# Machine-learning estimates for possibly hypothetical materials

Calculations on Ba₂V₂O₇ [P1̄] (at 300 K) with ML-r²SCAN yield a monoisotopic lattice thermal conductivity of 1.1 W m-1 K-1.
With ML-r²SCAN+rVV10, we obtain for Be₁₆Zn₃CdSe₂₀ [C2] (temperature: 300) an isotopically pure average lattice thermal conductivity at 300 K (r2SCAN, BTE) of 17 W m-1 K-1.
With ML-r²SCAN, we obtain for LiCdAlP₂ [P4̄m2] (temperature: 300) an isotopically pure average lattice thermal conductivity at 300 K (r2SCAN, BTE) of 7 W m-1 K-1.
With ML-r²SCAN, we obtain for Cu₂MgSiSe₂S₂ [Fmm2] (at 300 K) a monoisotopic lattice thermal conductivity of 5 W m-1 K-1.
Calculations on RbTlCu₂Ge₂Se₆ [P4cc] (temperature: 300) with ML-r²SCAN yield an isotopically pure average lattice thermal conductivity at 300 K (r2SCAN, BTE) of 0.31 W m-1 K-1.
Calculations on Cs2AuAs2 [Cmcm] with ML-r²SCAN yield an isotopically pure average lattice thermal conductivity at 300 K (r2SCAN, BTE) of 0.4 W m-1 K-1.
With ML-r²SCAN, we obtain for Zn₅O₄S [P6₃cm] (temperature: 300) an isotopically pure average lattice thermal conductivity at 300 K (r2SCAN, BTE) of 26 W m-1 K-1.
Calculations on Ca2Cu(PO4)2 [C2/m] (at 300 K) with ML-r²SCAN yield a monoisotopic lattice thermal conductivity of 2.9 W m-1 K-1.
With ML-r²SCAN+rVV10, we obtain for Rb2BaGeTe4 [P212121] (temperature: 300) an isotopically pure average lattice thermal conductivity at 300 K (r2SCAN, BTE) of 0.32 W m-1 K-1.
Calculations on HfZrO₄ [C2/m] (at 300 K) with ML-r²SCAN yield a monoisotopic lattice thermal conductivity of 10 W m-1 K-1.
With ML-r²SCAN+rVV10, we obtain for Zn₃BeTe₄ [I4̄2m] (at 300 K) a monoisotopic lattice thermal conductivity of 16 W m-1 K-1.
Calculations on Y₂B₂O₅ [C2] (temperature: 300) with ML-r²SCAN yield an isotopically pure average lattice thermal conductivity at 300 K (r2SCAN, BTE) of 6 W m-1 K-1.
With ML-r²SCAN+rVV10, we obtain for Zn₂Al₂PN₅ [Pna2₁] (at 300 K) a monoisotopic lattice thermal conductivity of 43 W m-1 K-1.
Calculations on BaTm₂S₄ [Pnma] (at 300 K) with ML-r²SCAN yield a monoisotopic lattice thermal conductivity of 4 W m-1 K-1.
Calculations on Zn7Sb2O12 [C2/c] (at 300 K) with ML-r²SCAN yield a monoisotopic lattice thermal conductivity of 6 W m-1 K-1.
Calculations on ZnAlNOF6 [R-3] (at 300 K) with ML-r²SCAN yield a monoisotopic lattice thermal conductivity of 3.1 W m-1 K-1.
Calculations on Sr₂ZnBiP [P2₁/m] (at 300 K) with ML-r²SCAN+rVV10 yield a monoisotopic lattice thermal conductivity of 1.8 W m-1 K-1.
With ML-r²SCAN, we obtain for BaCuScO3 [Cmcm] (at 300 K) a monoisotopic lattice thermal conductivity of 5 W m-1 K-1.
Calculations on Rb4Au2AsP [Amm2] (temperature: 300) with ML-r²SCAN+rVV10 yield an isotopically pure average lattice thermal conductivity at 300 K (r2SCAN, BTE) of 0.7 W m-1 K-1.
With ML-r²SCAN, we obtain for Tl2Te2Se3S [C2] an isotopically pure average lattice thermal conductivity at 300 K (r2SCAN, BTE) of 0.4 W m-1 K-1.
Calculations on PdW2S6 [P21/m] (at 300 K) with ML-r²SCAN+rVV10 yield a monoisotopic lattice thermal conductivity of 35 W m-1 K-1.
With ML-r²SCAN+rVV10, we obtain for KGaSnTe₄ [Pmma] (temperature: 300) an isotopically pure average lattice thermal conductivity at 300 K (r2SCAN, BTE) of 0.7 W m-1 K-1.
With ML-r²SCAN+rVV10, we obtain for Mn₂Tl₂S₅ [P1] an isotopically pure average lattice thermal conductivity at 300 K (r2SCAN, BTE) of 0.6 W m-1 K-1.
With ML-r²SCAN+U, we obtain for Ba₂CrV₂O₈(OH) [Cmm2] (at 300 K) a monoisotopic lattice thermal conductivity of 1.7 W m-1 K-1.
With ML-r²SCAN, we obtain for TmBO₃ [Pnma] (at 300 K) a monoisotopic lattice thermal conductivity of 6 W m-1 K-1.
Calculations on Hg3MgS4 [P-43m] with ML-r²SCAN yield an isotopically pure average lattice thermal conductivity at 300 K (r2SCAN, BTE) of 0.6 W m-1 K-1.
Calculations on MgNiSnO₄ [Imma] (at 300 K) with ML-r²SCAN+U yield a monoisotopic lattice thermal conductivity of 29 W m-1 K-1.
With ML-r²SCAN+rVV10, we obtain for BaSrBeSb₂ [Cmc2₁] an isotopically pure average lattice thermal conductivity at 300 K (r2SCAN, BTE) of 2.2 W m-1 K-1.
With ML-r²SCAN, we obtain for Rb₂Au₂P₂S₆ [C2/m] an isotopically pure average lattice thermal conductivity at 300 K (r2SCAN, BTE) of 0.6 W m-1 K-1.
Calculations on Ba₂Bi₂O₂Te₃ [C2/m] with ML-r²SCAN+rVV10 yield an isotopically pure average lattice thermal conductivity at 300 K (r2SCAN, BTE) of 1.6 W m-1 K-1.
With ML-r²SCAN+rVV10, we obtain for Ge₇PdO₁₂ [R3̄] (at 300 K) a monoisotopic lattice thermal conductivity of 7 W m-1 K-1.
Calculations on InGaO₃ [C2/c] (at 300 K) with ML-r²SCAN yield a monoisotopic lattice thermal conductivity of 14 W m-1 K-1.